Estimates for ideal, clean interfaces

When TlCl(110) [Pm-3m] on a RuSb₂(010) [Pnnm] substrate is calculated with estimated r²SCAN+rVV10, the separation work is 0.6 J/m².